Approximate values: calculated results with some random noise added.

If you need the E_seg per defect for a (11-23) grain boundary in Ru with interstitial S at site 2 and substitutional S at the tight site, approximate r2SCAN gives about -1.40 eV.
Approximate r2SCAN ε(+/0) − Ev for the C-Si pair (CN–SiAl) in wurtzite aluminum nitride (P63mc, #186): 0.7 eV.
For migration of the Zr_{Ta}–V_{Ta} pair in bcc tantalum, the diffusion activation energy at the approximate r2SCAN level of theory is about 3.9 eV.
For a system consisting of the Sb-for-As or Sb-for-P substitution at the heterointerface of In0.5Ga0.5As on (001)-oriented InP (1.43×10¹⁴ per cm²), the approximate r2SCAN shift of the VBO and CBO (In0.5Ga0.5As − InP) is about 0.0 eV.
According to approximate r2SCAN with HSE06 band edges, the p-type Schottky barrier height for a film of Ti5Sn3 on AlGaN2 (0001) (remark: this method failed its lab check) equals 2.85 eV.
Within the approximate HSE06 approximation, the Ec − ε(2+/+) for the Ga-N pair (GaAs–NAs) in zinc-blende gallium arsenide (F-43m, #216) (remark: at or just beyond a band edge in HSE06) takes the value 1.60 eV.
Based on approximate HSE06, the barrier to long-range migration in three dimensions for Ru hopping between interstitial positions in diamond-cubic carbon (charge state 0, unpaired electrons: 2) (remark: If the spin changes on the way, to 0 unpaired electrons, the barrier in r2SCAN could be as low as 4.01 eV; If the spin changes on the way, to 0 unpaired electrons, the barrier in HSE06 could be as low as 3.85 eV) is estimated at about 4.4 eV.
As for Si hopping between interstitial positions in zinc-blende gallium arsenide (charge state 0), the barrier to long-range migration in three dimensions with approximate HSE06 comes out at about 0.99 eV.
If you need the energy of the lowest-lying structure found with net charge +3 and pair distance 4.5 Å, referenced to the closest pair for P on N's site next to a vacancy of N in wurtzite GaN (P63mc), approximate r2SCAN gives about 0.30 eV.
Going by approximate HSE06, the ε(0/−) − Ev for the C-vacancy pair (CSi–VSi) in zinc-blende SiGe (an ordered alloy) (remark: C_Si–v_Si(0) can rearrange into a lower defect; C_Si–v_Si can rearrange into a lower defect) should be -0.1 eV.
For Hf migration by the vacancy mechanism in Sc2O3 (Ia-3, bixbyite, on Sc's site, paired with a vacancy of Sc, charge -2), we find the approximate HSE06 barrier to long-range migration in three dimensions to be 3.16 eV.
If approximate HSE06 is used for Sb incorporated on the P sublattice at the In0.5Al0.5P-on-In0.5Ga0.5P(001) interface (1.55×10¹⁴ per cm²), the resulting shift of the VBO and CBO (In0.5Al0.5P − In0.5Ga0.5P) is 0.0 eV.
What does approximate r2SCAN give for the metastable ε(+/0) − Ev of B on Be's site next to B on Be's site in wurtzite BeO (P63mc)? 4.12 eV.
